Throughout this document, values are a machine-learned model's estimates of what the named functional would produce, not calculations or measurements. Some random noise has been added.

In the case of the TiN(001)/BaO-ended BaTiO3(001) (cubic perovskite structure) stack with 3.8 atoms/nm² of S between the layers (remark: not checked against measurements), the relaxed separation work from ML-estimated r2SCAN is 0.41 J/m².
Going by ML-estimated HSE06, the pairwise binding energy for a defect pair in germanium with a substitutional Re atom next to Zn occupying one Ge site (remark: all defects neutral) should be about 0.27 eV.
Estimated interfacial work of separation (both surfaces relaxed, impurity retained by the one that binds it more strongly) for Cr(110) in contact with rock salt-type TiN(110) across an interface containing 5.3 atoms/nm² of C (remark: this method has passed no lab check, and failed one on pairs that react) (ML-estimated r2SCAN+rVV10): 2.79 J/m2.
The value we adopt for the ML-estimated HSE06 binding energy (energy released when two neutral defects form a neutral pair) of the 1NN complex of substitutional Be on the Si site with the O vacancy in SiO2 is about 5.2 eV.
Within ML-estimated HSE06, the trapping energy (energy released when the neutral cluster binds one more neutral interstitial) for a vacant site bordered by two P in substitutional positions in Ge with S at an interstitial site attached comes to 3.03 eV.
If you need the overall binding energy for a dopant-vacancy complex of composition PSV in silicon (remark: all defects neutral), ML-estimated HSE06 gives 4.86 eV.
For the nearest-neighbour configuration of Cr substituting for Si and the Ta_i defect in Si, the neutral-pair binding energy at the ML-estimated HSE06 level of theory is about 2.4 eV.
The table lists the ML-estimated HSE06 pair dissociation energy (energy needed to split the neutral pair into isolated neutral defects) for Ge on the Si sublattice adjacent to a single Bi atom replacing N in orthorhombic Si2N2O as 1.3 eV.
